## a-Al2O3/AuMg interface
ML-DFT-r2SCAN results
remark: a learned potential made the glass; this method failed a lab check
effective work function: 3.60 eV

## Ag8F23 (space group No. 13)
ML-r²SCAN+U results
shear modulus: 10.8 GPa